These calculated values have been blurred a little, so none is exact.

Property: binding energy (positive if they attract) (v_S(-1) + H_i(0) → v_S–H_i(-1)); system: a pair made of a hydrogen interstitial defect and a sulfur-site vacancy in 2H-tungsten disulphide; approximate hybrid DFT (HSE06) value: about 2.29 eV.
For the segregation energy per defect for a (10-11) grain boundary in Ru with O substituted at the small-volume site, the approximate r2SCAN (VASP, on a learned potential's structure, coarse mesh) value is -0.75 eV.
This section concerns Mg on Hf's site next to Mg on Hf's site in HfZrO4 (Pc, an ordered alloy) (remark: the host may rearrange around Mg_Hf–Mg_Hf(0); the host may rearrange around Mg_Hf(0)), whose binding energy (positive if they attract) (between neutral defects) in approximate hybrid DFT (HSE06) is about 2.4 eV.
Turning to Mg_Ge or Mg_Si at the Si0.5Ge0.5/Ge(001) heterointerface (1.55×10¹⁴ per cm²) (remark: the alloy is an ordered stand-in), the approximate DFT (r2SCAN) energy relative to the main interface site (in place of Si, in the interior of Si0.5Ge0.5) amounts to about 0.46 eV.
The approximate DFT (r2SCAN) number for the migration barrier (in all three dimensions) of W(i) diffusion in SiGe (No. 216, ordered zinc-blende, q = 0) (remark: At the highest saddle the closed shell isn't the lowest electronic state; If the spin changes on the way, to 2 unpaired electrons, the barrier in r2SCAN could be as low as 2.16 eV; If the spin changes on the way, to 2 unpaired electrons, the barrier in HSE06 could be as low as 2.18 eV; If the spin changes on the way, to 4 unpaired electrons, the barrier in r2SCAN in the smaller cell could be as low as 2.20 eV) is about 2.31 eV.
The energy relative to the main interface site (as an interstitial, in the interior of Si) for the Si0.5Ge0.5/Si(001) heterojunction with O incorporated interstitially at the interface (1.69×10¹⁴ per cm²) (remark: the alloy is an ordered stand-in), according to approximate DFT (r2SCAN), is about 0.16 eV.
Here the segregation energy from the bulk for a-Ti0.50Si0.50/Si interface model 26 with B_Si in plane 3 (site 1, 4 Si in the first shell) is given by approximate r2SCAN (VASP, relaxed, k points: 4) as about -0.60 eV.
Density functional theory with approximate hybrid DFT (HSE06) puts the transition level below conduction band (+2/+1) for a pair made of titanium substituting for hafnium and magnesium substituting for hafnium in HZO (HfZrO4) (No. 7, an ordered alloy) (remark: the host may rearrange around Mg_Hf–Ti_Hf(+2); the host may rearrange around Mg_Hf–Ti_Hf(+1)) at 4.66 eV.
For In0.4375Al0.5625As0.625Sb0.375/In0.9375Al0.0625As0.875Sb0.125, pseudomorphic on GaSb(001), the hole barrier from the first layer into the second expected from approximate HSE06+SOC is about -0.10 eV.
At the approximate hybrid DFT (HSE06) level, the transition level above valence band (0/-2) for a pair made of a hydrogen interstitial defect and silicon substituting for arsenic in cubic boron arsenide (No. 216) is about 1.48 eV.
This section concerns Bi in place of Ge or Si at the interface of Ge on Si(001) (1.69×10¹⁴ per cm²), whose segregation energy (from the interior of Si) in approximate DFT (r2SCAN) is 0.01 eV.
The binding energy (positive if they attract) (between neutral defects) that approximate hybrid DFT (HSE06) assigns to a pair made of an oxygen self-interstitial and germanium substituting for silicon in quartz (silicon dioxide) (No. 154) is about 0.4 eV.
The approximate DFT (r2SCAN) value of the upper bound on the migration barrier (in all three dimensions) for migration of the F(O)–V(O) pair in hafnium dioxide (HfO2) (No. 14, monoclinic, q = +1) is 3.27 eV.
For a system consisting of migration of the Mg(Rh)–V(Rh) pair in metallic rhodium (Rh) (No. 225, fcc), the approximate DFT (r2SCAN) vacancy formation energy is 2.0 eV.
The table lists the approximate hybrid DFT (HSE06) binding energy (positive if they attract) (between neutral defects) for a pair made of a phosphorus-site vacancy and zinc substituting for indium in ZB indium(III) phosphide as about 1.61 eV.
Applied to a pair made of a lithium interstitial defect and boron substituting for gallium in ZB gallium(III) arsenide, approximate hybrid DFT (HSE06) gives the binding energy (positive if they attract) (between neutral defects) as about 0.1 eV.
